| formula | space group | method | ΔEf [eV per atom] |
|---|---|---|---|
| Sr2Zn2As3 | C2/m | ML-r2SCAN+rVV10 | -0.93 |
| Ta₅AlP₂ | I4/mcm | ML-DFT (PBEsol) | -0.69 |
| Y₅Mg₃In₆Rh₂ | P4mm | ML-r2SCAN meta-GGA | -0.58 |
| PtFe₂Ni₉ | P4/mmm | ML-r2SCAN meta-GGA | -0.10 |
| Nb₄WAl₃ | P4/mmm | ML-r2SCAN meta-GGA | -0.22 |
| GaSn₂Sb | R3m | ML-r2SCAN+rVV10 | -0.02 |
| MgSnSb2 | I-42d | ML-r2SCAN+rVV10 | -0.17 |
| Li₅Si₃BN | P4/nmm | ML-r2SCAN meta-GGA | -0.37 |